Rough figures, taken from calculations and perturbed at random.

In approximate DFT-HSE06, the binding energy of the complex for E<sub>F</sub> at the CBM (positive = bound) associated with Ge on Y's site next to a vacancy of Y in cubic Y2O3 (Ia-3) (remark: Ge_Y–v_Y(-4) may not be converged; some electrons of Ge_Y(-3) may be the host's own) is about -1.75 eV.
Going by approximate DFT-r2SCAN, the binding energy of the complex for (Mg<sub>In</sub>-Mg<sub>In</sub>)<sup>•</sup> from Mg<sub>In</sub><sup>×</sup> + Mg<sub>In</sub><sup>•</sup> (positive = bound) for Mg on In's site next to Mg on In's site in bixbyite In2O3 (Ia-3) (remark: the host may rearrange around Mg_In–Mg_In(+1); the host may rearrange around Mg_In(+1)) should be about 0.93 eV.
In the approximate DFT-HSE06 description of the O<sub>P</sub>-H<sub>i</sub> complex in cubic gallium phosphide, the binding energy of the complex for (O<sub>P</sub>-H<sub>i</sub>)<sup>••</sup> from O<sub>P</sub><sup>•</sup> + H<sub>i</sub><sup>•</sup> (positive = bound) is about 0.7 eV.
Density functional theory with approximate DFT-HSE06 puts the binding energy of the complex for E<sub>F</sub> at the CBM (positive = bound) for the V<sub>Si</sub>-O<sub>i</sub> complex in diamond cubic silicon (Fd-3m, #227) (remark: the host may rearrange around v_Si(-2)) at about 1.56 eV.
Result for Al on Zr's site next to Ge on Zr's site in monoclinic ZrO2 (P21/c), approximate PBE0 level, binding energy of the complex for (Al<sub>Zr</sub>-Ge<sub>Zr</sub>)′′′ from Al<sub>Zr</sub>′ + Ge<sub>Zr</sub>′′ (positive = bound): 0.1 eV.
For the binding energy of the complex for (C<sub>O</sub>-Mg<sub>Hf</sub>)<sup>••</sup> from C<sub>O</sub><sup>••••</sup> + Mg<sub>Hf</sub>′′ (positive = bound) of C on O's site next to Mg on Hf's site in HfZrO4 (Pc, an ordered alloy) (remark: the host may rearrange around C_O(+4)), approximate DFT-r2SCAN yields 2.9 eV.
Question: For the Al<sub>In</sub>-Ge<sub>In</sub> complex in bixbyite indium oxide, what is the binding energy of the complex for (Al<sub>In</sub>-Ge<sub>In</sub>)<sup>•</sup> from Al<sub>In</sub><sup>×</sup> + Ge<sub>In</sub><sup>•</sup> (positive = bound) in approximate DFT-HSE06? Answer: -0.60 eV.
The approximate DFT-HSE06 result for the binding energy of the complex for E<sub>F</sub> at the CBM (positive = bound) of the Sr<sub>Hf</sub>-Cu<sub>i</sub> complex in baddeleyite-type hafnium oxide (remark: the host may rearrange around Sr_Hf–Cu_i(-3)) is about 0.0 eV.
